Task: estimate the ML-HSE result for CaScZn (space group P4₂/mmc).
Answer: predicted band-gap energy 0.00 eV

Q: What does ML-HSE give for CaYNi₂ (space group R3m)?
A: The predicted band-gap energy is 0.00 eV.

Task: estimate the ML-HSE result for Al₅BiP₄ (space group P2₁).
Answer: predicted band-gap energy 1.85 eV

Q: What does ML-HSE give for BeSn2Re2O7 (space group P-421m)?
A: The predicted band-gap energy is 1.72 eV.

Q: What does ML-HSE give for In₂Ag₃F₁₀ (space group Cmmm)?
A: The predicted band-gap energy is 0.00 eV.

Task: estimate the ML-HSE result for NaLi₂CrF₆ (space group R3).
Answer: predicted band-gap energy 5.95 eV

Task: estimate the ML-HSE result for Ba4BiPBr2 (space group P2/m).
Answer: predicted band-gap energy 1.22 eV

Q: What does ML-HSE give for Ba₂CuBF₉ (space group P2₁)?
A: The predicted band-gap energy is 4.96 eV.

Task: estimate the ML-HSE result for Mg₂WMoO₆ (space group P2₁/c).
Answer: predicted band-gap energy 1.31 eV

Task: estimate the ML-G0W0 with spin-orbit coupling result for Hg₉Te₃Se₂S₄ (space group C2).
Answer: predicted band-gap energy 0.47 eV

Task: estimate the ML-HSE result for Ca(SnO3)2 (space group Pa-3).
Answer: predicted band-gap energy 3.46 eV

Task: estimate the ML-HSE result for As₄Pt₄AuI₃O₈ (space group P-1).
Answer: predicted band-gap energy 1.44 eV

Q: What does ML-HSE give for InTl₃Br₆ (space group P2₁/c)?
A: The predicted band-gap energy is 3.06 eV.

Task: estimate the ML-HSE result for Na₂MgBr₄ (space group I4/mmm).
Answer: predicted band-gap energy 4.92 eV

Task: estimate the ML-HSE result for MnFeIrCl₈ (space group P2/c).
Answer: predicted band-gap energy 1.07 eV

Q: What does ML-HSE give for LiIn₂Cl₆ (space group C2/c)?
A: The predicted band-gap energy is 1.73 eV.